1. Ni2MnAl [I4/mmm, tetragonal]: ML-r2SCAN meta-GGA density of states at the Fermi level 0.39 per eV per atom
2. HfAu5 [P6/mmm, hexagonal], neutral Hf-site vacancy (V_Hf), in the hafnium-rich limit: ML-r2SCAN meta-GGA unrelaxed E_form 2.0 eV
3. CsZr2Sb3O12 [R-3c, rhombohedral], temp. 300 K: ML-r2SCAN meta-GGA lattice thermal conductivity at a grain size of 100 nm 2.3 W m-1 K-1
4. Rb2NaNi2F7 [I4/mmm, tetragonal]: ML-r²SCAN+U in-plane (ab) hole effective mass 14 m0
5. Hf3Zn26Cu8Pd6 [Pmma, orthorhombic]: ML-r2SCAN meta-GGA mean interband ε″ (800–2500 nm) 55
6. Cr3Si(100) (Pm-3n)/NaBr(100) (Fm-3m): ML-r²SCAN+rVV10 potential step due to the interface dipole 1.4 eV
7. InMnO2 [R-3m]: ML-r2SCAN meta-GGA ε2^inter(3 eV) 3.6
8. Ta2VW3Mo6 [Immm, orthorhombic]: ML-r2SCAN meta-GGA quasi-static Q_LSPR (−ε1/ε2) at 633 nm 0.1